Approximate values from a learned model for possibly hypothetical materials.

We ran ML-HSE06 on a learned potential's paths on O vacancy (V<sub>O</sub>) diffusion in HfMgO<sub>3</sub> (R-3) (ion charge: -2, path: the easiest) and found that its diffusion barrier is 0.9 eV.

When InCaBr<sub>3</sub> (Cmcm) is calculated with ML-r2SCAN+rVV10 (remark: without LO-TO splitting), the highest-frequency Γ mode without LO–TO splitting is 220 cm⁻¹.

We ran ML-HSE06 on ordered K<sub>0.25</sub>Rb<sub>0.75</sub>NpCuO<sub>4</sub> (Pca2<sub>1</sub>) and found that its estimated VBM–CBM gap is 2.4 eV.

When amorphous Mg44H18C38 at 1.297 g/cm³ is calculated with ML-r2SCAN+rVV10 (remark: a learned potential made the glass), the energy of formation is 0.1 eV/atom.

We ran ML-r²SCAN on RuPdO<sub>4</sub> (001) (C2/m) and found that its E<sub>surf</sub> is 0.6 J m-2.

When the junction between indium phosphide and ZnSeTe (Te fraction 0.5) (substrate: InAs(110)) is calculated with ML-HSE06 with spin–orbit coupling (remark: this method failed a lab check), the barrier height for holes going from InP to ZnSe<sub>0.5</sub>Te<sub>0.5</sub> is 0.0 eV.

When Al<sub>3</sub>ScC<sub>3</sub> (2-11) (P-1) is calculated with ML-r²SCAN, the VBM depth below vacuum is 4.1 eV.

We ran ML-r2SCAN+rVV10 on SnCaTeSe (P4/nmm) and found that its formation energy is -1.2 eV/atom.